A fitted model's guesses for known or invented materials.

Within ML-r²SCAN+rVV10 with HSE06 band edges, cubic GeTe (111) on top of orthorhombic Ag3PS4 (100) is found to have a valence band offset of GeTe with respect to Ag3PS4 of 1.51 eV.
cubic GaAs (100) on top of orthorhombic SrZnO2 (101) was studied in ML-r²SCAN+rVV10 with HSE06 band edges, where its valence band offset of GaAs with respect to SrZnO2 equals 2.57 eV.
Within ML-r²SCAN+rVV10 with HSE06 band edges, hexagonal GaN (11-20) on top of cubic BaSnO3 (110) is found to have a valence band offset of GaN with respect to BaSnO3 of 1.64 eV.
Pnma SrZnO2(101) on I41/amd TiO2(101) was studied in ML-r²SCAN+rVV10 with HSE06 band edges, where its valence band offset of SrZnO2 with respect to TiO2 equals 1.05 eV.